Surrogate-model predictions

| Crystal | Space group | System | Functional | Migration barrier [eV] |
|---|---|---|---|---|
| tetragonal zirconia | P4_2/nmc | interstitial Mo diffusion, 1+ charge state | ML-predicted DFT (r2SCAN) | 2.08 |
| rutile germanium dioxide | P4_2/mnm | interstitial Pd diffusion, neutral charge state | ML-DFT (r2SCAN) | 0.39 |
| corundum alumina | R-3c | interstitial Cr diffusion, 1+ charge state | estimated DFT (r2SCAN) | 3.17 |
| zinc-blende ZnTe | F-43m | interstitial Ga diffusion, 1+ charge state | ML-DFT (r2SCAN) | 1.02 |
| C54 titanium disilicide | Fddd | vacancy-mediated Ta diffusion on the Si sublattice | ML-DFT (r2SCAN) | 1.88 |
| zinc-blende ZnSe | F-43m | interstitial Re diffusion, 3+ charge state | estimated hybrid DFT (HSE06) | 1.31 |
| YF3 | Pnma | Hf migration by the interstitial mechanism, orthorhombic, charge +2 | ML-DFT (r2SCAN) | 1.72 |
| zircon-type ZrSiO4 | I4_1/amd | interstitial C diffusion, 2+ charge state | estimated hybrid DFT (HSE06) | 1.69 |
| 3C-silicon carbide | F-43m | vacancy-mediated Cd diffusion on the Si sublattice, 2- charge state | ML-hybrid DFT (HSE06) | 4.1 |
| ordered zinc-blende Si0.5Ge0.5 | F-43m | interstitial Ru diffusion, 2+ charge state | surrogate hybrid DFT (HSE06) | 1.4 |
| wurtzite aluminum nitride | P6_3mc | interstitial B diffusion, 1+ charge state | ML-predicted DFT (r2SCAN) | 1.15 |
| wurtzite beryllium oxide | P6_3mc | interstitial As diffusion, 5+ charge state | ML-DFT (r2SCAN) | 3.42 |
| AlAs | F-43m | Mo migration by the vacancy mechanism, zinc-blende, on Al's site, paired with a vacancy of Al, charge -2 | ML-estimated DFT (r2SCAN) | 2.17 |
| YOF | R-3m | Fe migration by the vacancy mechanism, rhombohedral, on Y's site, paired with a vacancy of Y, charge +2 | ML-hybrid DFT (HSE06) | 3.5 |
| zinc-blende indium phosphide | F-43m | interstitial Mo diffusion, 1+ charge state | estimated DFT (r2SCAN) | 1 |
| bixbyite scandium oxide | Ia-3 | interstitial C diffusion, 2+ charge state | ML-estimated DFT (r2SCAN) | 1.87 |